ML-r2SCAN+rVV10 and r2SCAN gives Na4P2Se6 (P-1) an αh of 2.52.
ML-r²SCAN predicts that ZrTa(PO4)3 (R3c) has an αh of 7.6.
ML-r²SCAN predicts that Ba2Ca2P2O (I4/mmm) has an αh of 1.36.
ML-r²SCAN gives HoSF (P4/nmm) an αh of 1.91.
ML-r²SCAN gives Ba6Sr4V6O25 (P1) an αh of 13.4.
ML-r²SCAN predicts that Ba2CaWN4 (Fddd) has an αh of 3.7.
ML-r²SCAN gives Zn2HfO4 (C2/m) an αh of 3.6.
ML-r²SCAN predicts that SrSc2SiO6 (P2_1/c) has an αh of 5.9.
ML-r²SCAN predicts that Pb(PO4)F (Pnma) has an αh of 5.8.
ML-r²SCAN gives MgCaGeO4 (P4_122) an αh of 4.8.
ML-r²SCAN predicts that TlIO2F2 (Pca2_1) has an αh of 9.2.
ML-r2SCAN+rVV10 and r2SCAN gives Ga7Se10 (C2) an αh of 2.07.